However they are worded, all statements below give machine-learned estimates of the named method's results, not calculations or measurements. Some random noise has been added.

Q: What is the estimated HSE06 neutral complex binding energy for LaAlO3 (R-3c) with one C atom in an interstitial position sitting right next to Ga at a site normally held by Al? A: 0.71 eV.
Modelling monoclinic ZrO2 containing Au at a site normally held by Zr and one Au atom in an interstitial position as nearest neighbours with estimated HSE06, one finds that the pair stabilization energy (energy saved by combining two neutral defects into a neutral complex) is about 1.3 eV.
Estimated HSE06 puts the pair binding energy for C on the O sublattice and one Ru atom in an interstitial position side by side in TiO2 (P42/mnm) (remark: all defects neutral) at about 2.6 eV.
For interstitial Ta as a nearest neighbour of substitutional S on the C site in SiC (F-43m), the defect binding energy (pair and separate parts all uncharged, positive means bound) at the estimated HSE06 level of theory is about -0.1 eV.
The estimated HSE06 association energy (energy released on pairing, with all species neutral) for the 1NN complex of Sb at a site normally held by Te with an adsorbed Ta atom in monolayer MoTe2 is 0.4 eV.
The pairwise binding energy for an extra Al atom between lattice sites adjacent to Te on the O sublattice in litharge-type SnO (remark: all defects neutral), according to estimated HSE06, is -1.5 eV.
Evaluating the pair binding energy (neutral charge states, negative if unbound) for the 1NN complex of one H atom in an interstitial position with substitutional Ge on the Zn site in ZnTe (F-43m) with estimated HSE06 gives about 1.24 eV.
The predicted pair binding strength (energy by which the neutral pair lies below its separate neutral constituents) for a pair of adjacent defects in fluorite CaF2 comprising an extra B atom between lattice sites and the P_F substitutional defect, using estimated HSE06, is 6.8 eV.
If estimated HSE06 is used for a defect pair in α-Al2O3 with one Co atom in an interstitial position next to interstitial H, the resulting pair stabilization energy (energy saved by combining two neutral defects into a neutral complex) is 1.44 eV.
System: interstitial F in the first coordination shell of a single Na atom replacing La in LaAlO3; functional: estimated HSE06; binding energy (cost of moving the two defects far apart, all species neutral): 1.1 eV.
Result for O at an interstitial site with substitutional Bi on the La site as its nearest neighbour in LaAlO3, estimated HSE06 level, neutral-pair binding energy (positive when the pair is more stable than its separate neutral parts): 3.4 eV.
Entry for the Zn_Al substitutional defect and a single N atom replacing As on neighbouring sites in zinc-blende AlAs (remark: all defects neutral): estimated HSE06 binding energy = 0.7 eV.
In the case of the Bi-on-Ce substitution next to the Pt_Ce substitutional defect in CeO2 (Fm-3m) (remark: all defects neutral), the defect-pair binding energy from estimated HSE06 is about 0.4 eV.
For the pair stabilization energy (energy saved by combining two neutral defects into a neutral complex) of the 1NN complex of a vacancy left by a missing O atom with the Hf-on-La substitution in La2O3 (P-3m1), estimated HSE06 yields 0.3 eV.
The table lists the estimated HSE06 association energy (energy released on pairing, with all species neutral) for a complex of the C_i defect and the Li interstitial at nearest-neighbour separation in zinc-blende ZnTe as about 1.7 eV.
[estimated HSE06] The pair stabilization energy (energy saved by combining two neutral defects into a neutral complex) for the nearest-neighbour pair of the Nb_i defect and the P-on-Sr substitution in SrTiO3 is about 3.7 eV.
The estimated HSE06 data give the association energy (energy released on pairing, with all species neutral) for the nearest-neighbour configuration of interstitial H and Sb at a site normally held by Se in WSe2 (P63/mmc) as 0.8 eV.
The estimated HSE06 prediction for the pair stabilization energy (energy saved by combining two neutral defects into a neutral complex) of one Mg atom in place of a host Al atom immediately neighbouring the Zr_Al substitutional defect in wurtzite AlN is about 4.7 eV.
